Machine-learning estimates, not calculations

formula; theory; remark; work of separation [J/m²]
Fe3Al2Si4 (001) (Cmcm)/Ti2AlC (0001) (P63/mmc) interface; ML-predicted r2SCAN+rVV10; -; 4.34
ZrNi3 (10-10) (P63/mmc)/Hf (0001) (P63/mmc) interface; ML-predicted r2SCAN+rVV10; -; 4.86
Pm-3m BaNbO3(111) on Fm-3m SrCl2(111); ML-predicted r2SCAN+rVV10; this method failed a lab check: work of separation; 0.68
AlTi4N3 (0001) (P63/mmc)/W (111) (Pm-3n) interface; ML-predicted r2SCAN+rVV10; -; 4.99
Cmcm ZrSi(010) on Pm-3m LuPd(100); ML-predicted r2SCAN+rVV10; -; 2.78
MgAu (110) (Pm-3m)/Ti5Si4 (001) (P41212) interface; ML-predicted r2SCAN+rVV10; -; 2.26
Fm-3m MgS(100) on I4/mmm SrO2(001); ML-predicted r2SCAN+rVV10; -; 0.95
Co (0001)–Ti-terminated 312 MAX-type Ti3AlC2 (0001) interface; ML-predicted r2SCAN+rVV10; this method has passed no lab check, and failed one on pairs that react; 4.84
BaTiO3 (100) (P4mm)/BaGeF6 (11-20) (R-3m) interface; ML-predicted r2SCAN+rVV10; -; 0.64
Ir2P (100) (Fm-3m)/NiAl (110) (Pm-3m) interface; ML-predicted r2SCAN+rVV10; -; 4.98
Dy (0001) (P63/mmc)/WTe2 (001) (Pmn21) interface; ML-predicted r2SCAN+rVV10; -; 1.73
Al (001)–Ta-terminated 211 MAX-type Ta2AlC (0001) interface; ML-predicted r2SCAN+rVV10; this method has passed no lab check, and failed one on pairs that react; 4.31
Pbca ZnAs(001) on P-3m1 Pd3P2S8(0001); ML-predicted r2SCAN+rVV10; -; 0.33
Co2MnAl (100) (Fm-3m)/InP (100) (F-43m) interface; ML-predicted r2SCAN+rVV10; this method failed a lab check: work of separation; 2.97
R-3m Sb(01-15) on P42/mnm V8N(100); ML-predicted r2SCAN+rVV10; -; 2.83
Bi2O2Te (103) (I4/mmm)/CuI (110) (F-43m) interface; ML-predicted r2SCAN+rVV10; -; 0.49